Within ML-r2SCAN+rVV10, BeZn2Sn5TePdSe6 (001) in P4mm, No. 99 is found to have a surface energy of 0.3 J/m².

The interchange of one Ge atom and one Sr atom in Sr3Ge2O7 in Cmcm, No. 63 (charge: 0) was studied in ML-r2SCAN, where its energy to exchange two nearby atoms equals 5.7 eV.

Within ML-r2SCAN, an amorphous SiO2/HfO2 gate stack with 75% Nd–25% Sn oxide dipole layer (remark: a learned potential made the glass; this method failed a lab check; the HfO2 is largely crystalline) is found to have a threshold shift of -0.46 V.

the MgB2/CdS (10-10) interface was studied in ML-r2SCAN with HSE06 band edges (remark: this method failed a lab check), where its electron barrier equals 0.0 eV.

the VIr3/Si (110) interface, with interfacial Se was studied in ML-r2SCAN, where its interface energy equals -0.1 J/m².

SrAgAsO4 in P1, No. 1 was studied in ML-r2SCANh, where its static dielectric constant equals 10.

Within ML-r2SCAN+rVV10 with HSE06 band edges, a Re (0001)/Li3PO4 (010) stack is found to have an electron barrier of 4.1 eV.

Within ML-r2SCAN with HSE06 band edges, Zr2Pd on InP(001) (remark: this method failed a lab check) is found to have an electron barrier of 0.2 eV.

Within ML-HSE06 + spin-orbit coupling, AlAsSb (Sb content 18.75%)/SiSn (Sn content 9.375%) grown on Si(001) (remark: this method failed a lab check) is found to have a hole barrier from the first layer into the second of -0.1 eV.

Within ML-r2SCAN+rVV10 with HSE06 band edges, MnPt (001)/PbClF (001), fit 2 (remark: this method failed a lab check) is found to have an electron barrier of 0.9 eV.

Within ML-r2SCAN, Y6Sc3Al2Tl9Cu in P4/mmm, No. 123 is found to have a plasma frequency of 3.3 eV.

Mg5Mn3O8 in P43212, No. 96 was studied in ML-r2SCAN+U and HSE06, where its electronic permittivity equals 3.5.

The (121) surface of CoMn2O5 in Imma (from the bulk band edges) was studied in ML-HSE06, where its ionization potential equals 7.1 eV.

Within ML-r2SCAN, C12H17NO5S in P-1 is found to have a static dielectric constant of 3.9.

Within ML-PBE0, cadmium-site lithium in CdO in P63mc, No. 186 (remark: further charges may be stable) is found to have a transition level above valence band (0/-1) of 0.3 eV.

Ag (111)/Cu2CdSiS4 (010) was studied in ML-r2SCAN+rVV10 with HSE06 band edges (remark: this method failed a lab check), where its electron barrier equals 0.9 eV.

Within ML-r2SCAN, MgPd4Zn5 (001) in P4/mmm, No. 123 is found to have a work function of 3.4 eV.

ScP in Fm-3m was studied in ML-r2SCAN, where its resistivity at 300 K equals 17 μΩ cm.

Within ML-r2SCAN+rVV10, SrSnSe2 in C2/c, No. 15 is found to have a bulk modulus of 42 GPa.

Ba0.5Pb0.5HfO3/PbSnO3 on SrTiO3(001) was studied in an ML model of a dielectric-dependent hybrid + spin-orbit coupling (remark: this method failed a lab check), where its electron barrier from the first layer into the second equals -0.8 eV.

Within ML-r2SCAN with HSE06 band edges, LaRu2 on H-terminated diamond(111) (remark: this method failed a lab check) is found to have an electron barrier of 3.2 eV.

Within ML-r2SCAN, B and Pb on each other's sites in Pb7B4O4 in Immm (charge: 0) is found to have an energy to exchange two nearby atoms of 4.1 eV.

Sr2Mg3ZnP4 in C2/m, No. 12 was studied in ML-r2SCANh (remark: without LO-TO splitting), where its highest zone-center phonon frequency equals 371 cm⁻¹.

BaSb2Mn2O6 in P4/mmm was studied in ML-HSE06, where its estimated band gap equals 1.5 eV.

Within ML-HSE06 with spin-orbit coupling where it matters, over all directions, Sr4TiSi3O8(OH)8 in P1 is found to have a mean electron effective mass of 15 electron masses.

Within ML-r2SCAN, Sb and V on each other's sites in VSbO5 in Pnma (charge: 0) is found to have an energy to exchange two nearby atoms of 1.9 eV.

Within ML-r2SCAN, BSrZrOx glass (B:Sr:Zr = 53:30:17) (remark: a learned potential made the glass) is found to have a static dielectric constant of 10.

Within ML-r2SCAN+rVV10 with HSE06 band edges, SrO (100) on Sb2Se3 (100), fit 2 is found to have a valence offset (film less substrate) of -0.2 eV.

Within ML-r2SCAN, CeNiAl in P-62m, No. 189 is found to have a shear modulus of 41 GPa.

Hf2Au3 in I4/mmm, No. 139 was studied in ML-r2SCAN, where its formation energy equals -0.5 eV per atom.

La2Rh2Ga in Cmce, No. 64 was studied in ML-r2SCAN, where its resistivity at 300 K equals 169 μΩ cm.

GaAsO4·H2O in P-1, No. 2 was studied in ML-r2SCAN, where its shear modulus equals 43 GPa.